| Compound | Space group | Method | Result |
|---|---|---|---|
| 1L Bi₂Te₃/TaN(110) interface | - | ML-r2SCAN+rVV10 | work of separation without relaxation 2.73 J/m² |
| (103) Ru₄Be₃Si surface | P4/mmm | ML-r²SCAN | surface energy γ 2.62 J/m² |